Machine-learning estimates for materials that may not exist (not simulated directly)

Cu2HgSiS4 in Pmn21, N on S's site | ML-r2SCAN with HSE06 band edges (remark: further charges may be stable) | E(0/-) - E_VBM 0.5 eV
Ca2Mg7TiO11 in C2/m | ML-DFT (r2SCAN) | bulk modulus B0 147 GPa
A15 Nb3Te(100) on top of cubic SrTiO3(110) | ML-r2SCAN+rVV10 with HSE06 band edges (remark: this method failed a lab check) | n-type SBH 0.1 eV
cubic Ir(111) on top of tetragonal LaCuOSe(102), fit 3 | ML-r2SCAN+rVV10 with HSE06 band edges (remark: this method failed a lab check) | n-type SBH 1.9 eV